* Nb4FeTe3 (I4/mcm): ML-r2SCAN meta-GGA ΔEf -0.36 eV per atom
* β-(AlxGa1−x)2O3 (x = 0.75)/β-Ga2O3 heterostructure grown on β-Ga2O3(010): an ML model of a dielectric-dependent hybrid + spin-orbit coupling (remark: this method failed a lab check) VBO (β-Al1.5Ga0.5O3 relative to β-Ga2O3) -0.12 eV
* Ba2TaV2AsO12 (I-4m2): ML-r2SCAN meta-GGA conduction-band effective mass 2.26 mₑ
* Y5GaAl2 (I4/mmm): ML-r2SCAN meta-GGA plasma frequency ωp 2.52 eV